Machine-learning estimates, not calculations

ML-HSE gives As on O's site next to Si on Sn's site in rutile SnO2 (P42/mnm) (remark: shallow levels aren't counted) a transition level (3+/+) above Ev of 1.7 eV.

surrogate HSE predicts that N on O's site next to W on Ti's site in anatase TiO2 (I41/amd) (remark: shallow levels aren't counted) has a transition level (7+/+) above Ev of 1.86 eV.

ML-HSE gives the As–Fe complex (AsO–FeLa) in hexagonal La2O3 (remark: shallow levels aren't counted) a double acceptor level (-/2-) above Ev of 3.09 eV.

ML-predicted HSE predicts that P on O's site next to interstitial Li in monoclinic HfO2 (P21/c) (remark: shallow levels aren't counted) has a transition level (8+/6+) above Ev of 1 eV.

estimated HSE predicts that the Ba–O complex (Ba_Ge–O_i) in rutile GeO2 (P42/mnm, No. 136) (remark: shallow levels aren't counted) has a double acceptor level (-/2-) above Ev of 2.11 eV.

surrogate HSE predicts that the Te–vacancy complex (TeO–VMg) in MgO (remark: shallow levels aren't counted) has a double acceptor level (-/2-) above Ev of 2.98 eV.

estimated HSE predicts that As on Ga's site next to Ni on Ga's site in zinc-blende GaAs (F-43m) (remark: shallow levels aren't counted) has a donor level (+/0) above Ev of 0.71 eV.

ML-predicted HSE gives interstitial Cr next to interstitial O in β-Ga2O3 (C2/m) (remark: shallow levels aren't counted) an acceptor level (0/-) above Ev of 3.68 eV.

surrogate HSE gives the Cd–F complex (Cd_Zr–F_i) in ordered Hf0.5Zr0.5O2 (Pc, No. 7) (an ordered alloy) (remark: shallow levels aren't counted) a donor level (+/0) above Ev of 0.62 eV.

estimated HSE gives the Mo–Sr complex (MoSi–SrSi) in zircon (ZrSiO4) (remark: shallow levels aren't counted) a triple donor level (3+/2+) above Ev of 0.37 eV.

ML-estimated HSE predicts that the Ga–Si complex (GaSe–SiSe) in 2H-WSe2 (remark: shallow levels aren't counted) has a donor level (+/0) above Ev of 0.12 eV.

ML-estimated HSE gives the O–Cu complex (O_C–Cu_i) in 4H-SiC (P63mc, No. 186) (remark: shallow levels aren't counted) a transition level (3+/+) above Ev of 0.9 eV.